Compound, Symmetry, System, Theory, Remark, Result
LiAl(SbO3)4, "P-1, no. 2", -, ML-r2SCAN+rVV10, -, CBM effective mass 0.3 m_e
Fe, Im-3m, dilute Ti solute, ML-DFT-r2SCAN, -, solution energy relative to the elemental solute -0.6 eV
CaMg10Ni3O14, "R-3m, no. 166", -, ML-r2SCAN+U, -, estimated band gap 3.9 eV
MoSe2 (0001) [P63/mmc]/GaN (11-20) [P63mc] interface, -, -, ML-r2SCAN+rVV10 with HSE06 band edges, -, valence-band offset (MoSe2 minus GaN) 1.0 eV
Zr2Ni2WSb, "I-42d, no. 122", -, ML-DFT-HSE06, -, estimated band gap 0.0 eV
Ca2Mg2P3, C2/m, at 300 K, ML-DFT-r2SCAN, -, isotopically pure lattice thermal conductivity 4 W/m·K
SrAg5 (10-10) [P6/mmm] contact on Ca2GeO4 (101) [Pnma], -, -, ML-r2SCAN+rVV10 with HSE06 band edges, this method failed a lab check, Schottky barrier to the conduction band 1.1 eV
ordered Fr2Zr0.25Ti0.75Cu2Te4, "P-1, no. 2", -, ML-r2SCAN+rVV10, -, compression modulus 19 GPa
P28H2O10N28S4, P-1, -, ML-HSE06+D3, -, estimated band gap 3.3 eV
V8Ag7HO24, C2/c, -, ML-DFT-r2SCAN, -, εs 12
K2AlH5, "P4/mmm, no. 123", (113) slab, ML-DFT-r2SCAN, -, surface formation energy 0.3 J/m2
Mg3CrNi3, P42/nnm, (100) surface, an ML model of the study of adsorption in HSE06 (starting from r2SCAN's structures), -, HSE06-calculated hydrogen adsorption energy ΔE_H -0.8 eV
amorphous Sn57Ga22Zn21 oxide, -, -, ML-r2SCAN+rVV10, a learned potential made the glass, Young's modulus 123 GPa
Ba3IrAu4, "Pmm2, no. 25", -, ML-DFT-r2SCAN, -, shear modulus 19 GPa
NiScAlS4, "P21/m, no. 11", -, ML-DD-r2SCANH with spin-orbit coupling, -, estimated band gap 1.9 eV
Ca3Cd9Pb4O16, I-4m2, -, ML-DFT-HSE06, -, estimated band gap 1.3 eV
LaCu3S3, "R-3, no. 148", "(12-32) slab, from the bulk band edges", ML-DFT-r2SCAN, -, ionization potential (IP) 4.5 eV
CaTiO3, "Pnma, no. 62", cobalt-for-titanium substitution (Co_Ti), "an ML model of the study of a defect (r2SCAN, against HSE06's band edges)", further charges may be stable, "energy of formation of the defect with the Fermi energy at the gap centre, in the growth limit that favours it 0.6 eV"
Ca6AlSi2, "Immm, no. 71", "neutral silicon vacancy (V_Si), Si-rich conditions", ML-DFT-r2SCAN, -, defect formation energy 1.7 eV
"KZnF3 (100) [Pm-3m]/Si (110) [Fd-3m] interface, fit 3", -, -, ML-r2SCAN+rVV10 with HSE06 band edges, -, valence-band offset (KZnF3 minus Si) -3.4 eV
SrH2, "Pnma, no. 62", (013) slab, ML-DFT-r2SCAN, -, ionization potential (IP) 5.0 eV
HfAuAs, P-62m, -, ML-DFT-r2SCAN, without LO-TO splitting, highest optical phonon frequency at Γ 205 1/cm
Ti5Si3 (10-10) [P63/mcm]/HfSiO4 (101) [I41/amd] interface, -, -, ML-r2SCAN+rVV10, this method failed a lab check, ideal work of separation 2.3 J/m2
a-Ba0.67Zr0.33OxNy (N/(N+O) = 0.15), -, -, ML-r2SCAN+rVV10, a learned potential made the glass, formation energy per atom -2.9 eV/atom